Neither calculated nor measured, every value below is a machine-learned model's estimate of what the named method would find. Some random noise has been added.

For reference, the ML-predicted r2SCAN+rVV10 relaxed adhesion energy (work per area to split the interface, minimized over which surface keeps the impurity) for the aluminum (111)/molybdenum disilicide (101) (molybdenum disilicide structure) boundary decorated with 2.5 atoms of N per square nanometre (remark: this method has passed no lab check, and failed one on pairs that react) is 2.2 J/m^2.
The interfacial work of separation (both surfaces relaxed, impurity retained by the one that binds it more strongly) obtained with ML-predicted DFT-r2SCAN for the antimony (0001)-on-lanthanum oxide (0001) (A-type sesquioxide structure) interface carrying an amount of O equivalent to 1.14 ML (remark: not checked against measurements) is about 0.44 J/m^2.
For an overlayer of lead (111) on V-terminated vanadium aluminum carbide (0001) (211 MAX structure) with 4.3e14 F atoms per square centimetre at the buried interface (remark: this method has passed no lab check, and failed one on pairs that react), ML-predicted r2SCAN+rVV10 gives the relaxed separation work as 1.59 J/m^2.
At the ML-predicted r2SCAN+rVV10 level, the relaxed work of separation (impurity left on the energetically preferred surface) for strontium oxide (001) (rock salt structure) coated with indium (101), with H at 9.3 atoms per nm² at the boundary (remark: this method failed a lab check: a work of adhesion's change between two substrates) is 0.40 J/m^2.
For the relaxed work of separation (cost per unit area of detaching the film, with the impurity on the more favourable face) for nickel (001) on strontium fluoride (111) (fluorite structure) with P impurities at 8.3e14 cm⁻² trapped beneath the film (remark: this method failed a lab check: a work of adhesion's change between two substrates), the ML-predicted r2SCAN+rVV10 value is 0.3 J/m^2.
The ML-predicted r2SCAN+rVV10 impurity-modified work of separation for an interface holding 7.2e14 atoms/cm² of B between chromium (110) and titanium monoboride (101) (FeB structure) (remark: this method has passed no lab check, and failed one on pairs that react) is 4.4 J/m^2.
For a system consisting of chromium (110) on lithium tantalate (10-10) (lithium niobate structure) with an amount of O equivalent to 0.38 ML trapped beneath the film (remark: this method failed a lab check: a work of adhesion's change between two substrates), the ML-predicted r2SCAN+rVV10 relaxed work of separation (cost per unit area of detaching the film, with the impurity on the more favourable face) is 1.22 J/m^2.
The short answer is that the ML-predicted r2SCAN+rVV10 work of separation (relaxed separated slabs minus the joined interface, per unit area, with the impurity on its preferred side) for the copper (111)-on-Al-terminated Nb2AlC (0001) (211 MAX structure) interface carrying 1.1e15 F atoms per square centimetre (remark: this method has passed no lab check, and failed one on pairs that react) is about 0.7 J/m^2.
